compound & symmetry & functional & first moment of the normalized phonon density of states [cm^-1] \\
\hline
La$_{9}$Cu$_{3}$Ge$_{3}$IrS$_{23}$ & P2 & ML-r2SCAN & 193 \\
Hf$_{5}$Si$_{4}$ & P4$_{1}$2$_{1}$2 & ML-r2SCAN & 213 \\
CaSrH4 & P-6m2 & ML-r2SCAN & 634 \\
BaYAgTe3 & Cmcm & ML-r2SCAN+rVV10 & 96 \\
TaBi4 & C2/c & ML-r2SCAN+rVV10 & 85 \\
BaGa$_{2}$Si$_{2}$O$_{8}$ & C2/c & ML-r2SCAN & 441 \\
Ca3AsS4Br & P21 & ML-r2SCAN+rVV10 & 182 \\
SeS$_{2}$ & R$\bar{3}$ & ML-r2SCAN+rVV10 & 194 \\
Y$_{14}$Ta$_{7}$Ir$_{6}$Rh$_{12}$ & Cmmm & ML-r2SCAN & 132 \\
Sr$_{3}$ScInSb$_{4}$ & Pnnm & ML-r2SCAN & 111 \\
Ac$_{2}$PdSiO$_{6}$ & P2$_{1}$/c & ML-r2SCAN & 339 \\
BiSbS & P2$_{1}$3 & ML-r2SCAN & 123 \\
Mg$_{2}$ZnGaN$_{3}$ & P6$_{3}$/mmc & ML-r2SCAN & 372 \\
CsAgPuSeS2 & P21/m & ML-r2SCAN+rVV10 & 132 \\
KCuMnS$_{2}$ & P2$_{1}$2$_{1}$2$_{1}$ & ML-r2SCAN & 169 \\
K$_{4}$U$_{3}$Si$_{4}$O$_{17}$ & C2/m & ML-r2SCAN+U & 384 \\